Surrogate-model predictions

1. monoclinic ZrO2, Mo at a Zr site next to a Mn atom at an interstitial site: ML-predicted HSE06 binding energy (positive if they attract) (Mo_Zr(-1) + Mn_i(-1) + e⁻ → Mo_Zr–Mn_i(-3)) 0.59 eV
2. diamond, Nb on C moving with a neighbouring V_C carrying total charge +1: ML-estimated r2SCAN migration enthalpy 9.66 eV
3. zinc-blende BAs, first-neighbour pair formed by Se substituting for As and the La-on-B substitution: ML-predicted HSE06 neutral-state association energy 0.5 eV
4. crystalline InGaZnO4, with Ga and Zn ordered in rows, Ti_In-V_In pair: surrogate HSE06 (remark: shallow levels aren't counted) thermodynamic charge transition level (-1/-2) from the valence band 1.18 eV
5. Hf0.5Zr0.5O2 in hafnia's polar orthorhombic form, with Hf and Zr in alternate (001) planes, complex of S replacing an O atom and a W atom occupying a Hf site: ML-HSE06 binding energy (positive if they attract) (S_O(0) + W_Hf(-2) → S_O–W_Hf(-2)) 1.06 eV
6. hexagonal La2O3, B_La-La_i complex: surrogate HSE06 (remark: shallow levels aren't counted) -2/-3 thermodynamic level (from VBM) 5.12 eV
7. α-GaN, Mn_i defect next to one Si atom in place of a host Ga atom: ML-estimated HSE06 defect-pair binding energy for Si_Ga(+1) + Mn_i(+1) → Si_Ga–Mn_i(+2) -0.34 eV
8. 4H-SiC, Zr substituting for C next to an extra, interstitial Be atom: ML-predicted HSE06 energy gain upon Zr_C(+1) + Be_i(+2) → Zr_C–Be_i(+3) 0.16 eV
9. rutile SnO2 (P42/mnm), Fe in place of one Sn atom paired with an Y_Sn substitution: ML-HSE06 reaction energy gain for Fe_Sn(+1) + Y_Sn(+1) → Fe_Sn–Y_Sn(+2) 0.56 eV
10. monoclinic HfO2, Ba_Hf-Mn_i pair: ML-HSE06 binding energy for Ba_Hf(0) + Mn_i(+3) → Ba_Hf–Mn_i(+3) 1.98 eV
11. wurtzite ZnO (P63mc), Cl on O's site next to Te on O's site: ML-predicted HSE06 complex binding energy with E_F at the valence band's top -0.53 eV
12. zinc-blende GaP, N_int carrying total charge -1: ML-r2SCAN migration barrier 1.45 eV